crystal  space group  functional  remark  result
Cs7Lu7Ga4Te5S15  P31m  ML-r2SCAN+rVV10  -  second-order elastic constant C44 16.2 GPa
VW2CoB3  Cmcm  ML-r2SCAN  -  R at the reflectance dip 48.8 %
Er3SiO4(SeO3)2F  Pnna  ML-r2SCAN  4f levels left out  predicted smallest direct gap 4.94 eV
Ba2FeSe2F2  P-4m2  ML-r2SCAN and HSE06  -  ε_ion 6.7